Machine-learning estimates, not calculations

crystal  method  remark  work of separation [J m-2]
rhombohedral LiPb (11-20)/cubic CoCr2O4 (110) interface  ML-predicted r2SCAN+rVV10  this method failed a lab check: work of separation  1.8
tetragonal Zr2Ni (211)/cubic LaTe (100) interface  ML-predicted r2SCAN+rVV10  -  1.8
Pm-3m YPd3(100) on P6222 TaGe2(10-10)  ML-predicted r2SCAN+rVV10  -  3.3
interface between Y (0001) and SrMoO3 (110)  ML-predicted r2SCAN+rVV10  this method has passed no lab check, and failed one on pairs that react  3
hexagonal Dy (0001)/orthorhombic Cu3Sn (021) interface  ML-predicted r2SCAN+rVV10  -  2.7
Pnma LaCrO3(100) on Fm-3m CaF2(110)  ML-predicted r2SCAN+rVV10  -  1.2
hexagonal PtSb (10-10)/perovskite PrScO3 (100) interface  ML-predicted r2SCAN+rVV10  this method failed a lab check: work of separation  1
tetragonal CoSn2 (110)/CsCl-type YbIn (100) interface  ML-predicted r2SCAN+rVV10  -  2.1
I-42d CuGaS2(101) on I4mm Pb2ZrTiO6(100) [perovskite (110)]  ML-predicted r2SCAN+rVV10  -  1
R-3m Ca2PI(10-14) on Amm2 BaTiO3(100)  ML-predicted r2SCAN+rVV10  -  1
cubic ScPt3 (100)/tetragonal V3B2 (201) interface  ML-predicted r2SCAN+rVV10  -  4.7
antifluorite K2Te (111)/rhombohedral MgB9N (0001) interface  ML-predicted r2SCAN+rVV10  -  0.7
Zn(0001) on TiAl-ended Ti3AlN(111) (antiperovskite structure)  ML-predicted r2SCAN+rVV10  this method has passed no lab check, and failed one on pairs that react  2.8
cubic ScSb (100)/cubic PbTe (100) interface  ML-predicted r2SCAN+rVV10  this method failed a lab check: work of separation  0.5
6H SiC (0001)B/loellingite FeAs2 (001) interface  ML-predicted r2SCAN+rVV10  -  3.1
AlB2-type YSi2 (10-10)/monoclinic Ag2SiS3 (001) interface  ML-predicted r2SCAN+rVV10  this method failed a lab check: work of separation  0.6
Cmcm BaPdS2(010) on P212121 BaSiO3(001)  ML-predicted r2SCAN+rVV10  -  0.8
tetragonal HfH2 (101)/tetragonal InPS4 (100) interface  ML-predicted r2SCAN+rVV10  this method failed a lab check: work of separation  1
cubic YB12 (111)/rhombohedral ZnTiO3 (0001) interface  ML-predicted r2SCAN+rVV10  this method failed a lab check: work of separation  1.3
P6/mmm LaCu2(0001) on Pa-3 PdAs2(111)  ML-predicted r2SCAN+rVV10  -  3.1
cubic TiN (100)/monoclinic Ga4GeO8 (001) interface  ML-predicted r2SCAN+rVV10  this method failed a lab check: work of separation  1.7
P63/mmc Re(10-10) on P4/mbm YB4(100)  ML-predicted r2SCAN+rVV10  -  3.1
tetragonal VNi3 (112)/monoclinic BiVO4 (11-1) interface  ML-predicted r2SCAN+rVV10  this method failed a lab check: work of separation  1.6
P63mc BeO(10-10) on Pnma GeS(100)  ML-predicted r2SCAN+rVV10  -  0.5